ML estimates (not simulated directly):

Calculations on Na2ScTiS4 (space group Cmc21, #36) with ML-r2SCAN+rVV10 yield a modulus of rigidity of 31 GPa.
Calculations on N/O site exchange in C14H28Ni3N6O20P4 (space group P-1, #2) (charge: 0) with ML-r2SCAN+rVV10 yield a total energy change on exchanging the positions of two nearby atoms of 0.7 eV.
Calculations on Al4AgTe3PdPt3 (space group F-43m, #216) with ML-r²SCAN yield a free-carrier plasma frequency of 4.0 eV.
Calculations on amorphous Al-Si-Sc-Mg-O (cation ratio Al:Si:Sc:Mg = 38:30:23:9) with ML-HSE06 (remark: a learned potential made the glass) yield an estimated band gap (tail states included) of 5.5 eV.